Task: estimate the ML-r2SCAN+rVV10 result for ML ZrSe$_{2}$ contacted by MoSi$_{2}$(110).
Answer: energy per unit area to separate the interface into unrelaxed slabs 0.9 J/m^2

Task: estimate the ML-r2SCAN+rVV10 result for ML PbI$_{2}$ contacted by NiTe$_{2}$.
Answer: energy per unit area to separate the interface into unrelaxed slabs 0.2 J/m^2

Q: What does ML-r2SCAN+rVV10 give for ML PtSe$_{2}$ contacted by HfTe$_{2}$?
A: The energy per unit area to separate the interface into unrelaxed slabs is 0.2 J/m^2.

Q: What does ML-r2SCAN+rVV10 give for ML PtS$_{2}$ contacted by Hf(10-10)?
A: The energy per unit area to separate the interface into unrelaxed slabs is 6.4 J/m^2.

Q: What does ML-r2SCAN+rVV10 give for ML WSSe (Se side down) contacted by Ca$_{2}$N?
A: The energy per unit area to separate the interface into unrelaxed slabs is 1.1 J/m^2.

Task: estimate the ML-r2SCAN+rVV10 result for ML Bi$_{2}$Se$_{3}$ contacted by CoSi$_{2}$(110).
Answer: energy per unit area to separate the interface into unrelaxed slabs 1.5 J/m^2

Task: estimate the ML-r2SCAN+rVV10 result for ML HfSe$_{2}$ contacted by Au(110).
Answer: energy per unit area to separate the interface into unrelaxed slabs 0.7 J/m^2

Q: What does ML-r2SCAN+rVV10 give for ML α-In$_{2}$Se$_{3}$ (octahedral In down) contacted by Ir(111)?
A: The energy per unit area to separate the interface into unrelaxed slabs is 1.6 J/m^2.